Machine-learning estimates, not calculations

We ran ML-r2SCAN+rVV10 on tetragonal BaHBr(001) on top of cubic LiF(100) and found that its work of separation is 0.2 J m-2.
When cubic ThN(100) on top of rhombohedral MoB2(01-12) is calculated with ML-r2SCAN+rVV10, the work of separation is 2.92 J m-2.